Rough figures, taken from calculations and perturbed at random

zircon, ZrSiO4, interstitial Ge atoms carrying total charge 0 by approximate r2SCAN -> migration barrier (along [0 0 1]) 0.43 eV
molybdenite (MoS2) (P63/mmc), phosphorus at a sulfur site beside nitrogen substituting for sulfur by approximate HSE06 -> binding energy (positive if they attract) (N_S(0) + P_S(-1) + h⁺ → N_S–P_S(0)) 0.76 eV